Estimates, from a fitted model

Columns: ML-estimated band gap [electron volts]; ML-estimated bulk modulus [GPa]; ML-estimated static dielectric constant
BaZn2As1.8Ge0.2 = 0.47 55 23.0
PbBr1.9H0.1 (P-3m1) = 3.50 20.5 34.2
Rb3Li3.8K0.2B7O14 = 6.42 39.9 5.9
Ba1.94Eu0.06Zn0.2B2S5.2 = 2.75 36.1 9.3
La3Y13S23.99Se0.01 = 2.37 76 17.3
AgVCs2Te4 (Fddd) = 0.89 14.6 9.3
Rb3K15Ge3Sb10 = 0.93 16.3 11.3
CuHgSi2Se6 = 1.44 39.4 13.6
LaV0.3P0.7O4 = 3.74 112 12.1
Mn4SiTeCl1.2I0.8O7 = 3.31 65 10.6
Ti3Tb2Cs2O10 = 3.40 101 47.5
BaGa2Si0.92Bi0.08S6 = 3.44 43.7 12.4
CeLiSe3 = 1.38 44.6 16.6
Al2BaS4 = 5.01 37.6 8.7
Ce0.8Zr0.2O2 = 3.13 194 25.0
ZnTiY2O6 = 3.58 164 25.7
PdSeO0.1S0.9 = 0.81 41.1 15.1
PtV2O6 (Pmna) = 1.28 86 16.7
As0.6P1.4Se5 = 1.87 15.3 10.0
FeGaTe2S = 0.72 38.6 15.4
YZnP0.8As0.2O = 1.99 102 18.2
ErV1.92P0.08BiO8 = 2.65 117 23.0
Al0.99Fe0.01Br3 (P21/c) = 4.67 7.6 4.16
BiKTe2 = 0.58 28.4 34.0
GdAl0.6In2.4S6 = 1.77 62 18.4
SrFe2MgO5 = 1.93 135 16.3
ErV2EuO8 = 3.20 128 11.3
Bi2Te0.34Se2.66 = 0.32 41.9 100
Cs0.8Na0.2Zn2B3O7 = 4.54 47.7 6.2
YLa0.06Ho0.94V2O8 = 3.62 131 11.1
PrBaGe2Se6 = 1.84 38.7 14.8
Ga5Sb3Se3 = 1.05 49.1 13.6